Machine-learning estimates, not calculations

Crystal, Theory, Remark, Result
Pnma PtSi(100) on I-42d CaGeN2(110), surrogate r²SCAN+rVV10, this method failed a lab check: work of separation, work of interfacial separation 2.6 J/m^2
tetragonal tin(110) deposited on hexagonal PtSn(101̄0), surrogate r²SCAN+rVV10, -, work of interfacial separation 1.4 J/m^2
orthorhombic YGe₃(010) deposited on hexagonal manganese antimonide (101̄0), surrogate r²SCAN+rVV10, -, work of interfacial separation 1.8 J/m^2
tetragonal ditantalum silicide (112) deposited on cubic BaNbO₃(111), surrogate r²SCAN+rVV10, -, work of interfacial separation 3.1 J/m^2
cubic FeNi₃(100) deposited on cubic cadmium sulfide (110), surrogate r²SCAN+rVV10, this method failed a lab check: work of separation, work of interfacial separation 2.2 J/m^2
cubic aluminum phosphide (110) deposited on cubic rubidium selenide (110), surrogate r²SCAN+rVV10, -, work of interfacial separation 0.8 J/m^2
P3121 BeF2(10-11) on C2/m MgV2O6(10-1), surrogate r²SCAN+rVV10, -, work of interfacial separation 0.9 J/m^2
barium(110)/B-terminated niobium diboride (0001) (aluminium diboride structure), surrogate r²SCAN+rVV10, "this method has passed no lab check, and failed one on pairs that react", work of separation (WoS) 2.8 J/m^2
orthorhombic Ag₃Sn(100) deposited on cubic MgPd(111), surrogate r²SCAN+rVV10, -, work of interfacial separation 2.3 J/m^2
orthorhombic AuSn₄(001) deposited on α-Co₂Si(100), surrogate r²SCAN+rVV10, -, work of interfacial separation 3.1 J/m^2
cubic barium magnesium tungstate (100) deposited on cubic germanium telluride (110), surrogate r²SCAN+rVV10, -, work of interfacial separation 0.8 J/m^2
F-43m TmNiSb(110) on F-43m GaSb(110), surrogate r²SCAN+rVV10, -, work of interfacial separation 1.9 J/m^2
cobalt aluminide (110)/lanthanum gallate (010) (orthorhombic perovskite structure), surrogate r²SCAN+rVV10, this method failed a lab check: a work of adhesion's change between two substrates, work of separation (WoS) 2.3 J/m^2
Pnnm Pd2B(110) on Pa-3 MgTe2(100), surrogate r²SCAN+rVV10, this method failed a lab check: work of separation, work of interfacial separation 1.2 J/m^2
hexagonal La₁₀Si₈O₃(101̄0) deposited on body-centered cubic tungsten(110), surrogate r²SCAN+rVV10, -, work of interfacial separation 3.1 J/m^2
tetragonal tin(110) deposited on rhombohedral RbLaO₂(0001), surrogate r²SCAN+rVV10, this method failed a lab check: work of separation, work of interfacial separation 0.3 J/m^2